## tetragonal Ca₂Cu₃PtGa₄ in P4̄m2
ML-r2SCAN results
free-carrier plasma frequency: 5.55 eV

## tetragonal Fe₅Ni in P4/mmm
ML-r2SCAN results
free-carrier plasma frequency: 6.32 eV

## AuTl3Bi in P42/mnm
ML-r2SCAN results
free-carrier plasma frequency: 4.12 eV

## trigonal In₃Ca₂Ni₄Zn₂P₆ in P3̄m1
ML-r2SCAN, from the Fermi surface results
mean free-carrier plasma frequency ωpl: 3.24 eV